{"formula": "Rb₂Te₃", "sg": "Pnma", "case": "Sb-on-Te substitution (Sb_Te)", "xc": "ML-HSE06", "remark": "further charges may be stable", "(−1/0) thermodynamic transition level above the valence band edge [eV]": 1.02}
{"formula": "PdCd₇Ag₁₆Ge₈S₃₂", "sg": "P1", "case": "As-on-Pd substitution (As_Pd)", "xc": "ML-DD-RSH-CAM", "remark": "further charges may be stable", "(−1/0) thermodynamic transition level above the valence band edge [eV]": 1.72}
{"formula": "cadmium diphosphide", "sg": "Pmma", "case": "vacancy on the Cd sublattice (V_Cd)", "xc": "ML-r2SCAN with HSE06 band edges", "remark": "further charges may be stable", "(−1/0) thermodynamic transition level above the valence band edge [eV]": 0.23}
{"formula": "RhInSr₃O₆", "sg": "R-3c", "case": "N-on-O substitution (N_O)", "xc": "ML-r2SCAN with HSE06 band edges", "remark": "further charges may be stable", "(−1/0) thermodynamic transition level above the valence band edge [eV]": 1.78}